At the ML-r2SCAN+rVV10 level, K2Na4AcErI12 (P1, no. 1) shows a shear modulus μ of 5.8 GPa. At the ML-r2SCAN level, S2C2 (Pnma) shows a shear modulus μ of 7.4 GPa. According to ML-r2SCAN, Ca3Zn3In (C2/m, no. 12) has a shear modulus μ of 20.0 GPa. According to ML-r2SCAN, SrLa3Y4Fe8Si8 (P4mm, no. 99) has a shear modulus μ of 38.3 GPa.